Estimated by a model fitted to DFT

According to ML-estimated HSE06, an interstitial F atom paired with the S_O substitutional defect at nearest-neighbour distance in Cu2O (space group Pn-3m) has a binding energy of the pair in charge state 0 of 0.78 eV.
According to estimated HSE06, In occupying one Ga site immediately neighbouring the C_i defect in β-Ga2O3 (space group C2/m) has a complex binding energy, In_Ga(0) + C_i(0) → In_Ga–C_i(0) of 0.12 eV.
According to ML-HSE06, Ru atom at an interstitial site [+1] in GaSb (zinc-blende) has an energy barrier for diffusion (excluding formation) of 0.81 eV.
According to ML-predicted HSE06, the Ni interstitial next to As on the O sublattice in rutile TiO2 has a binding energy for E_F pinned at the host's own trapped hole's level of -1.73 eV.
According to ML-predicted HSE06, Na on Mo's site next to Nb on Mo's site in bulk 2H-MoS2 has a binding energy (Fermi level at mid-gap) of -0.27 eV.
According to ML-estimated HSE06, the Ba_Si-In_Si pair in beta-Si3N4 has a binding energy associated with Ba_Si(0) + In_Si(-1) → Ba_Si–In_Si(-1) of 0.51 eV.
According to ML-predicted HSE06, As on Ga's site next to interstitial Be in zinc-blende GaAs has a binding energy of the 0 complex of 1.14 eV.
According to ML-estimated HSE06, Pd in interstitial configuration carrying total charge +3 in GeO2 (space group P3121) (α-quartz) has an activation energy for migration of 0.65 eV.
At the ML-predicted HSE06 level, one C atom in place of a host O atom with H at an interstitial site as its nearest neighbour in theta-Al2O3 (space group C2/m) shows a reaction energy gain for C_O(+2) + H_i(+1) → C_O–H_i(+3) of -0.19 eV.
According to ML-predicted HSE06, In migration by the interstitial mechanism in CaF2 (space group Fm-3m) (fluorite-type, charge +1) has a migration barrier of 1.13 eV.
At the estimated HSE06 level, a Hf atom occupying an In site paired with a Se_P substitution in cubic InP (space group F-43m) shows a neutral binding energy of -0.42 eV.
According to ML-predicted HSE06, Cu migration by the interstitial mechanism in Si (space group Fd-3m) (diamond-cubic, charge +2) has a rate-limiting migration barrier of 0.31 eV.
According to ML-predicted HSE06, Re at a site normally held by Sc immediately neighbouring the Mn_Sc substitutional defect in bixbyite Sc2O3 has an energy released by the reaction Mn_Sc(+1) + Re_Sc(+3) → Mn_Sc–Re_Sc(+4) of -0.52 eV.
At the ML-estimated HSE06 level, Hf substituting for Al paired with a P_N substitution in wurtzite AlN (remark: shallow levels aren't counted) shows a transition level for +2/+1 relative to the VBM of 0.41 eV.
At the estimated HSE06 level, interstitial Li beside substitutional Mo on the Zr sublattice in monoclinic ZrO2 shows a fixed-charge binding energy (q = -1) of 0.48 eV.
According to surrogate HSE06, Hf on In's site next to a vacancy of O in bixbyite In2O3 (space group Ia-3) (remark: shallow levels aren't counted) has a transition level above valence band (+3/+1) of 2.38 eV.